Approximate values: calculated results with some random noise added.

For Zr migration by the vacancy mechanism in AlAs (F-43m, zinc-blende, on Al's site, paired with a vacancy of Al, charge -2), the approximate HSE energy of the highest saddle point for an impurity jump is about 0.2 eV.
For Cl migration by the vacancy mechanism in ZrSiO4 (I41/amd, zircon-type, on O's site, paired with a vacancy of O, charge +3), the approximate HSE energy of the highest saddle point for an impurity jump is about 3.5 eV.
Our approximate r²SCAN estimate of the energy of the highest saddle point for an impurity jump for In migration by the vacancy mechanism in Au (Fm-3m, fcc, on Au's site, paired with a vacancy of Au) is 0.6 eV.
What does approximate HSE give for the energy of the highest saddle point for an impurity jump of In-vacancy-assisted migration of In-site Zr in cubic In2O3 (Ia-3, cubic, bixbyite, -2 charge state)? about 3.01 eV.
Result for Ti-vacancy-assisted migration of Ti-site Mn in cubic TiN (Fm-3m, cubic, rock-salt), approximate r²SCAN level, energy of the highest saddle point for an impurity jump: 1.51 eV.
[approximate r²SCAN] The energy of the highest saddle point for an impurity jump for N-vacancy-assisted migration of N-site As in hexagonal Si3N4 (P63/m, hexagonal, β-phase, +1 charge state) is 3.4 eV.
In approximate HSE, the energy of the highest saddle point for an impurity jump associated with Hf migration by the vacancy mechanism in Ga2O3 (C2/m, β-phase, on Ga's site, paired with a vacancy of Ga, charge -2) (remark: r2SCAN's barrier changed by -0.35 eV from the smaller supercell to the larger, so it may not be converged in the cell's size) is 2.24 eV.
Using approximate HSE, we find that the energy of the highest saddle point for an impurity jump for Ga-vacancy-assisted migration of Ga-site Si in cubic GaAs (F-43m, cubic, zinc-blende, -2 charge state) is about 2.85 eV.
Turning to Zn-vacancy-assisted migration of Zn-site In in cubic ZnS (F-43m, cubic, zinc-blende, -1 charge state), the approximate r²SCAN energy of the highest saddle point for an impurity jump amounts to about 0.92 eV.
Based on approximate r²SCAN, the energy of the highest saddle point for an impurity jump for Cu-vacancy-assisted migration of Cu-site Nb in cubic Cu (Fm-3m, cubic, fcc) is estimated at about 0.59 eV.
With the approximate r²SCAN functional, the energy of the highest saddle point for an impurity jump for O-vacancy-assisted migration of O-site N in cubic Sc2O3 (Ia-3, cubic, bixbyite, +1 charge state) works out to about 1.17 eV.
